A fitted model's guesses for materials that may not exist

ML-r²SCAN predicts that LaGe [Pnma] has an optical absorption per unit volume of a small spherical particle in water between 700 and 1350 nm of 5.65 μm²/μm³. ML-r²SCAN+rVV10 predicts that BiAgO2 [P21/m] has a vibrational free energy at 100 K of 40.4 meV atom⁻¹. ML-r²SCAN with HSE06 band edges gives Pt2Sn3 on GaAs(110) (remark: this method failed a lab check) a barrier height Φ_Bp of 0.46 eV. ML-r²SCAN predicts that SrSc2Si3O10 [P21/m] (at 300 K) has a 4ph percentage of the scattering rate of heat-carrying modes of 5.8. ML-r²SCAN+U predicts that TlFeGaF6 [C2/c] has a splitting between the top valence band and the next same-spin band of 0.006 eV. ML-r²SCAN gives Fe3SiH [Pm-3m] a net magnetic moment μ of 1.260 Bohr magnetons per atom. ML-r²SCAN predicts that ZrAuH6 [R-3m] has an atomization energy per atom of 2.98 eV/atom. ML-r²SCAN predicts that Zr4IrCu [I422] has a light transmittance τ_v of a 10 nm layer of 23.3 %. ML-r²SCAN predicts that Na2P3SiF18 [P-1] has an atomic volume of 13.5 Å3/atom. ML-r²SCAN predicts that Mg3Si [Pm-3m] has an imaginary part of the dielectric constant due to interband transitions at 2 eV of 39.5. ML-r²SCAN+rVV10 gives Fm-3m Ac(111) on P21/m Zn3Mo2O9(001) a shortest interatomic distance across the interface of 2.40 Å. ML-r²SCAN+rVV10 gives Fm-3m Ba2MgWO6(100) on P41212 SiO2(101) an interface dipole potential step ΔV of -3.39 eV. ML-r²SCAN+rVV10 gives amorphous 40.3Ta2O5–21La2O3–38.7TiO2 (mol%) (remark: a learned potential made the glass) a mean bond length of 2.141 Å. ML-r²SCAN gives SrYAl2Co2Ru18 [P1] an atomization energy per atom of 5.67 eV/atom. ML-r²SCAN predicts that ScAg4Al [Cmmm] has an elastic constant C13 of 77 GPa. ML-r²SCAN predicts that Ni10Ag10IrRh3 [C2/m] has a spectral width of the hyperbolic regime of 0.000 eV.